Estimates from a network trained on simulations for possibly hypothetical materials (not first-principles results)

crystal  symmetry  system  theory  result
Fm-3m Cu(110) on Pa-3 PtSb2(110), fit 2  -  -  ML-r2SCAN+rVV10  interface dipole potential 0.0 eV
Ca2SiO4  I4/mmm  (101) surface, from the bulk band edges  ML-HSE06  electron affinity -1.1 eV
CaPd5Si2  Immm  -  ML-r2SCAN  real part of the dielectric constant at a wavelength of 633 nm -6
MnPd5  Cmmm  -  ML-r2SCAN  TD derived from the average phonon frequency 280 K
Mg2PN3  Cmc21  -  ML-r2SCAN shifted to the HSE06 gap  threshold energy for direct absorption of 10 per micrometer 6.4 eV
CsNi2Ga  Pmma  -  ML-r2SCAN  ρλ along the most favorable axis 15 ×10⁻¹⁶ Ω m²
Ca2VSn2AsRu2S12  Cmcm  -  ML-r2SCAN  single-crystal elastic constant C13 42 GPa
Co2TiBiN  P4/mmm  -  ML-r2SCAN+rVV10  average volume per atom 13 Å3/atom